Estimated by a model fitted to DFT

compound  case  functional  remark  result
theta-Al2O3  Hf_Al-C_i complex  surrogate HSE06  shallow levels aren't counted  position of the +4/+3 level above the VBM 0.06 eV
zinc-blende SiC  1NN complex of O at an interstitial site with Ag occupying one Si site  estimated HSE06  shallow levels aren't counted  0/-1 level, VBM-referenced 0.84 eV